This document contains no calculations or measurements, only machine-learned estimates of what each named method would give. Some random noise has been added.

The ML-predicted DFT-r2SCAN functional places the segregation energy (dopant energy at the best interface site minus that inside the semiconductor) for a single tin atom replacing Ge at the interface that Ge(110) forms with Sr$_5$Ge$_3$ (relaxed from COD 8101451) (remark: an idealized interface) at about -0.56 eV.
If you need the segregation energy (minimum dopant energy over interface sites minus its energy within the semiconductor) for a substitutional indium atom at the buried interface of Ti$_3$Au-covered Si(100) (remark: an idealized interface), ML-predicted DFT-r2SCAN gives -1.5 eV.
If you need the bulk-to-interface segregation energy for substitutional aluminum on the Si site at the buried interface of YSi-covered SiGe(100) (remark: an idealized interface), ML-predicted DFT-r2SCAN gives -0.9 eV.
For Zn on Ge's site next to interstitial vanadium in zinc-blende SiGe (F-43m, an ordered alloy), the binding energy (positive if they attract) (between neutral defects) at the ML-predicted DFT-HSE06 level of theory is 1.6 eV.
In the case of Ni(111) on WO$_3$(010) (monoclinic tungsten trioxide type) with fluorine at a dose of 8.1e14 cm^-2 trapped beneath the film (remark: not checked against measurements), the relaxed work of adhesion from ML-predicted DFT-r2SCAN is 0.62 J/m^2.
For Zr-site Al paired with the Mn interstitial in HZO (HfZrO4) (Pc, monoclinic, ordered alloy), the ML-predicted DFT-HSE06 Eb for neutral pair from neutral constituents (isolated defects minus complex) is 5.6 eV.
For a dopant-vacancy complex of composition Sn4V in α-Ge with an extra silver atom between lattice sites attached (remark: all defects neutral), the interstitial trapping energy expected from ML-predicted DFT-HSE06 is about 1.8 eV.
The value we adopt for the ML-predicted DFT-r2SCAN relaxed interfacial work of separation of Re(0001) in contact with Hf-ended SrHfO$_3$(010) (orthorhombic perovskite type) across an interface containing 3.0 atoms of aluminum per square nanometre (remark: not checked against measurements) is 1.6 J/m^2.
